# Output of a DFT surrogate for possibly hypothetical materials

tetragonal V2BeO4 in I41/a, at 300 K; ML-r2SCAN+U; isotopically pure lattice thermal conductivity: 39 W/(m K)
rhombohedral Ru3CoSb9Te3 in R3; ML-r²SCAN; mean lattice thermal conductivity with one isotope of each element at 300 K by the Boltzmann equation in r2SCAN: 10.5 W/(m K)
triclinic SnAlGaMgAs4 in P-1, temperature: 300; ML-r2SCAN+rVV10; mean lattice thermal conductivity with one isotope of each element at 300 K by the Boltzmann equation in r2SCAN: 14.8 W/(m K)
monoclinic Sn3NpCe2O10 in Cm, at 300 K; ML-r²SCAN; isotopically pure lattice thermal conductivity: 2.95 W/(m K)
orthorhombic BiK3Se4 in Pnma; ML-r2SCAN+rVV10; mean lattice thermal conductivity with one isotope of each element at 300 K by the Boltzmann equation in r2SCAN: 0.41 W/(m K)
tetragonal AlInCu2Se4 in I-42m, at 300 K; ML-r2SCAN+rVV10; isotopically pure lattice thermal conductivity: 5.8 W/(m K)
monoclinic WSnLi4O7 in Pm, temperature: 300; ML-r²SCAN; mean lattice thermal conductivity with one isotope of each element at 300 K by the Boltzmann equation in r2SCAN: 6.2 W/(m K)
rhombohedral lithium metaaluminate in R-3m; ML-r²SCAN; mean lattice thermal conductivity with one isotope of each element at 300 K by the Boltzmann equation in r2SCAN: 24.9 W/(m K)